Surrogate-model predictions

* rhombohedral Ti₈C₅ (0001)/monoclinic Ni₃Sn₄ (100): ML-r²SCAN+rVV10 work of separation (WoS) 3.8 J m-2